A fitted model's guesses for materials that may not exist (not simulated directly):

Within ML-r²SCAN+rVV10, ThTe(111) [Pm-3m]/Mg4Nb2O9(0001) [P-3c1] (remark: this method failed a lab check) is found to have a work per unit area to separate the interface into two free surfaces of 2.33 J m⁻².

Cmcm HfSi2(010) on F-43m CdS(110) was studied in ML-r²SCAN+rVV10 (remark: this method failed a lab check), where its work per unit area to separate the interface into two free surfaces equals 1.67 J m⁻².

Within ML-r²SCAN+rVV10, TaN(10-10) [P-6m2]/CdGeAs2(101) [I-42d] (remark: this method failed a lab check) is found to have a work per unit area to separate the interface into two free surfaces of 0.65 J m⁻².

Fm-3m ScAs(100) on P63/mmc WSe2(0001) was studied in ML-r²SCAN+rVV10 (remark: this method failed a lab check), where its work per unit area to separate the interface into two free surfaces equals 0.38 J m⁻².

Within ML-r²SCAN+rVV10, Fm-3m TaC(100) on P42/n Zr3Ge(110) (remark: this method failed a lab check) is found to have a work per unit area to separate the interface into two free surfaces of 3.50 J m⁻².

R-3m AgInO2(01-12) on Pna21 ZnGeN2(010) was studied in ML-r²SCAN+rVV10 (remark: this method failed a lab check), where its work per unit area to separate the interface into two free surfaces equals 1.61 J m⁻².

Fm-3m Li2S(111) on P213 PtAl(110) was studied in ML-r²SCAN+rVV10 (remark: this method failed a lab check), where its work per unit area to separate the interface into two free surfaces equals 1.04 J m⁻².

Fm-3m RbCl(100) on Pnma Sb2S3(101) was studied in ML-r²SCAN+rVV10 (remark: this method failed a lab check), where its work per unit area to separate the interface into two free surfaces equals 0.17 J m⁻².

Within ML-r²SCAN+rVV10, SrN2O6(100) [Pa-3]/Ni2Ge(100) [Pnma] (remark: this method failed a lab check) is found to have a work per unit area to separate the interface into two free surfaces of 0.60 J m⁻².

SrN2O6(110) [Pa-3]/ZnSe(110) [F-43m] was studied in ML-r²SCAN+rVV10 (remark: this method failed a lab check), where its work per unit area to separate the interface into two free surfaces equals 0.27 J m⁻².

Pnma ThSe2(101) on F-43m SiC(110) was studied in ML-r²SCAN+rVV10 (remark: this method failed a lab check), where its work per unit area to separate the interface into two free surfaces equals 1.26 J m⁻².

MnPt(110) [P4/mmm]/Ba3As2O8(01-12) [R-3m] was studied in ML-r²SCAN+rVV10 (remark: this method failed a lab check), where its work per unit area to separate the interface into two free surfaces equals 1.00 J m⁻².

Within ML-r²SCAN+rVV10, CdSe(110) [F-43m]/AlN(11-20) [P6_3mc] (remark: this method failed a lab check) is found to have a work per unit area to separate the interface into two free surfaces of 0.73 J m⁻².

Pnma SrGd2O4(001) on Fm-3m LuN(100) was studied in ML-r²SCAN+rVV10 (remark: this method failed a lab check), where its work per unit area to separate the interface into two free surfaces equals 1.12 J m⁻².

PbTe(100) [Fm-3m]/PdCoO2(0001) [R-3m] was studied in ML-r²SCAN+rVV10 (remark: this method failed a lab check), where its work per unit area to separate the interface into two free surfaces equals 2.78 J m⁻².

Within ML-r²SCAN+rVV10, P63/mmc Cr2AlC(0001) on I-42d CuAlTe2(110) (remark: this method failed a lab check) is found to have a work per unit area to separate the interface into two free surfaces of 2.49 J m⁻².

Within ML-r²SCAN+rVV10, I4/mmm Ba3In2O6(001) on Fm-3m Pd(100) (remark: this method failed a lab check) is found to have a work per unit area to separate the interface into two free surfaces of 1.44 J m⁻².

ZnS(110) [F-43m]/KH(110) [Fm-3m], coincidence cell 4 was studied in ML-r²SCAN+rVV10 (remark: this method failed a lab check), where its work per unit area to separate the interface into two free surfaces equals 1.09 J m⁻².

Within ML-r²SCAN+rVV10, Fd-3m ZnGa2O4(111) on Im-3m W(100), fit 3 (remark: this method failed a lab check) is found to have a work per unit area to separate the interface into two free surfaces of 3.70 J m⁻².

Within ML-r²SCAN+rVV10, P-6m2 InSe(0001) on R-3m GeSb2Te4(0001) (remark: this method failed a lab check) is found to have a work per unit area to separate the interface into two free surfaces of 0.24 J m⁻².

Pnma GaO2H(100) on P4/mbm KAlF4(001) was studied in ML-r²SCAN+rVV10 (remark: this method failed a lab check), where its work per unit area to separate the interface into two free surfaces equals 0.21 J m⁻².

Within ML-r²SCAN+rVV10, Fm-3m PbTe(110) on Fd-3m C(111) (remark: this method failed a lab check) is found to have a work per unit area to separate the interface into two free surfaces of 2.22 J m⁻².

ZnGa2S4(100) [I-4]/ZnS(110) [F-43m] was studied in ML-r²SCAN+rVV10 (remark: this method failed a lab check), where its work per unit area to separate the interface into two free surfaces equals 0.34 J m⁻².

TeO2(101) [P4_12_12]/KPrS2(10-14) [R-3m] was studied in ML-r²SCAN+rVV10 (remark: this method failed a lab check), where its work per unit area to separate the interface into two free surfaces equals 0.70 J m⁻².

Ta3N5(001) [Cmcm]/YOF(0001) [R-3m] was studied in ML-r²SCAN+rVV10 (remark: this method failed a lab check), where its work per unit area to separate the interface into two free surfaces equals 0.86 J m⁻².

Cu2SiS3(010) [Cc]/SiO2(01-11) [P3_221] was studied in ML-r²SCAN+rVV10 (remark: this method failed a lab check), where its work per unit area to separate the interface into two free surfaces equals 1.36 J m⁻².

Within ML-r²SCAN+rVV10, Pd4Se(001) [P-42_1c]/TaC(100) [Fm-3m] (remark: this method failed a lab check) is found to have a work per unit area to separate the interface into two free surfaces of 3.09 J m⁻².

Within ML-r²SCAN+rVV10, P-3m1 SrMg2Bi2(10-11) on P63/mmc MoTe2(0001) (remark: this method failed a lab check) is found to have a work per unit area to separate the interface into two free surfaces of 0.35 J m⁻².

Within ML-r²SCAN+rVV10, GeO2(100) [P4_2/mnm]/SiGe(110) [F-43m] (remark: this method failed a lab check) is found to have a work per unit area to separate the interface into two free surfaces of 1.57 J m⁻².

MgTi2O5(110) [Cmcm]/GaF3(01-12) [R-3c] was studied in ML-r²SCAN+rVV10 (remark: this method failed a lab check), where its work per unit area to separate the interface into two free surfaces equals 1.11 J m⁻².

GaAs(100) [F-43m]/Si2CN4(100) [Aea2] was studied in ML-r²SCAN+rVV10 (remark: this method failed a lab check), where its work per unit area to separate the interface into two free surfaces equals 1.02 J m⁻².

Within ML-r²SCAN+rVV10, R-3m Tl2O(0001) on P42/mnm IrO2(110) (remark: this method failed a lab check) is found to have a work per unit area to separate the interface into two free surfaces of 1.28 J m⁻².